At the ML-DFT-r2SCAN level, the Co8Ni5 (0001) surface (space group R-3m) shows a WF of 4.86 eV.
At the ML-DFT-r2SCAN level, ZnBe2S3 (space group Cc) shows an ε(0) of 7.9.
According to ML-r2SCAN+rVV10, LaHClBr (space group R3m) has an estimated Eg of 4.38 eV.
According to ML-DFT-r2SCAN, ZrTi2N4 (space group C2/m) has an enthalpy of formation of -1.68 eV/atom.
According to ML-r2SCAN+rVV10, C4H14CaCl4N2 (space group P21/c) has an effective hole mass of 6.1 mₑ.
According to ML-r2SCAN+rVV10 with HSE06 band edges, the cubic HfRu(100)/Cr3IrO6(110) (Cmc21) contact (remark: this method failed a lab check) has a Schottky barrier Φn of 1.10 eV.
At the ML-PBE0 level, Li2SrO2 (space group P-3m1) shows an estimated Eg of 6.46 eV.
According to ML-DFT-r2SCAN, the LaGa6 (010) surface (space group C2/m) has a WF of 4.03 eV.
According to ML-HSE06 with spin–orbit coupling, the SiGe (Ge fraction 0.90625)/AlSb heterojunction (substrate: InP(001)) (remark: this method failed a lab check) has a valence band discontinuity ΔEv (positive if higher in Si0.09375Ge0.90625) of 0.27 eV.
At the ML-r2SCAN+rVV10 level, amorphous 88MgO-12PbO (mol%) (remark: a learned potential made the glass) shows a ρ of 4.09 g/cm^3.
At the ML-r2SCAN+rVV10 level, an Al3Sc(111) coating on Nb-terminated NbB2(0001) (aluminium diboride structure) (remark: this method failed a lab check) shows a W_sep of 4.02 J/m^2.
At the ML-r2SCAN with HSE06 band edges level, ZrNi3 deposited on SiGe(110) (remark: this method failed a lab check) shows a Schottky barrier Φn of 0.58 eV.
According to ML-DFT-r2SCAN, Y6Co5Sn (space group Immm) has a plasma frequency of 2.87 eV.
At the ML-DFT-r2SCAN level, PbCdGeS4 (space group I-4) shows an enthalpy of formation of -0.56 eV/atom.
According to ML-DFT-r2SCAN, V2Sn (space group I4/mcm) has a modulus of elasticity in shear of 58 GPa.
At the ML-DFT-PBEsol level, MgV2Ge2C2 (space group C2221) shows an enthalpy of formation of -0.29 eV/atom.